Neural-network predictions (not simulated directly):

ML-r2SCAN+rVV10 run on TlBiS₂ (thallium bismuth sulfide) (space group P6₃/mmc) finished: static dielectric constant ε_0 = 78
ML-r2SCAN+rVV10 run on amorphous B–Ti–O (21.4 at.% B, 15.5 at.% Ti and 63.1 at.% O) (remark: a learned potential made the glass) finished: modulus of elasticity = 66 GPa
ML-r2SCAN+rVV10 with HSE06 band edges run on hexagonal BeO (112̄0)/cubic RbH (100), coincidence cell 2 finished: VBO (BeO − RbH) = -2.3 eV
ML-r2SCAN+rVV10 run on Re (0001) on a B-terminated NbB₂ (0001) substrate (remark: this method failed a lab check) finished: interfacial cleavage energy = 5.0 J/m2